Predictions of a model fitted to DFT for real and hypothetical materials:

[ML-DFT (r2SCAN)] Ca2Ag5Pd12 (R-3m): colour CIELAB (L*) = 79.8
[ML-DFT (r2SCAN)] Sc2AuAs2 (Amm2): colour CIELAB (L*) = 73.9
[ML-DFT (r2SCAN)] CuAuGe (Fmmm): colour CIELAB (L*) = 85.7
[ML-DFT (r2SCAN)] Mo2AlN (P6_3/mmc): colour CIELAB (L*) = 76.2
[ML-DFT (r2SCAN)] V3W6Cr2 (C2/m): colour CIELAB (L*) = 80.2
[ML-DFT (r2SCAN)] MgSc2TiZn2CoPd (P1): colour CIELAB (L*) = 76.8
[ML-DFT (r2SCAN)] La2InZn3 (Fmmm): colour CIELAB (L*) = 78.0
[ML-DFT (r2SCAN)] CaSc3AsP8Rh3 (Fddd): colour CIELAB (L*) = 73.0
[ML-r²SCAN+rVV10] Y5Sb4Te (I4/m): colour CIELAB (L*) = 67.9
[ML-DFT (r2SCAN)] Ca2IrPd2 (C2/c): colour CIELAB (L*) = 76.7
[ML-DFT (r2SCAN)] LaNiCu2 (R3m): colour CIELAB (L*) = 80.3
[ML-DFT (r2SCAN)] Y6Cr2In (Immm): colour CIELAB (L*) = 76.7
[ML-DFT (r2SCAN)] MgAl2Ga2Sb5 (I-4): colour CIELAB (L*) = 63.1
[ML-DFT (r2SCAN)] Sc6Ti2AsSe3 (C2/m): colour CIELAB (L*) = 71.6
[ML-DFT (r2SCAN)] LaTiGe2MoPt7 (Pmm2): colour CIELAB (L*) = 79.4
[ML-DFT (r2SCAN)] LaSn3B2Rh3Au3 (P63/mmc): colour CIELAB (L*) = 76.9
[ML-DFT (r2SCAN)] P3Sn2Sb (C2/c): colour CIELAB (L*) = 84.1
[ML-DFT (r2SCAN)] YScMnAl3B3 (P4mm): colour CIELAB (L*) = 76.8
[ML-DFT (r2SCAN)] Yb3Nb2Ga3Ni3Mo14 (P3m1): colour CIELAB (L*) = 81.0
[ML-DFT (r2SCAN)] Co4Pd (I4/m): colour CIELAB (L*) = 83.7
[ML-DFT (r2SCAN)] YTiSb (I4/mmm): colour CIELAB (L*) = 69.3
[ML-DFT (r2SCAN)] YScAg6 (C2/m): colour CIELAB (L*) = 76.0
[ML-DFT (r2SCAN)] ZrNb4CuMo6 (Cmcm): colour CIELAB (L*) = 82.1
[ML-DFT (r2SCAN)] Ba16Cu4IrRh3 (Pm): colour CIELAB (L*) = 72.6
[ML-DFT (r2SCAN)] PtNbAl (P63/mmc): colour CIELAB (L*) = 81.2
[ML-r²SCAN+rVV10] Ba4RhN (C2/m): colour CIELAB (L*) = 65.7
[ML-DFT (r2SCAN)] Mn4PdRh2 (C2/m): colour CIELAB (L*) = 81.1
[ML-DFT (r2SCAN)] Zr4RuGa3 (P4/mmm): colour CIELAB (L*) = 80.5
[ML-DFT (r2SCAN)] YNbAlGaRh4 (C2): colour CIELAB (L*) = 76.1
[ML-DFT (r2SCAN)] Y2ScAlO (P4mm): colour CIELAB (L*) = 79.5
[ML-DFT (r2SCAN)] Sc3Ti3Zn7Ga3Ni4 (Pmmm): colour CIELAB (L*) = 78.1
[ML-DFT (r2SCAN)] La2Rh2Cu3 (C2/m): colour CIELAB (L*) = 78.1